Predictions of a model fitted to DFT for real and hypothetical materials (not calculations).

| Crystal | Space group | Theory | Work function Φ [eV] |
|---|---|---|---|
| trigonal NaZnHf2AuB5(0001) | P-3m1, #164 | ML-DFT (r2SCAN) | 3.05 |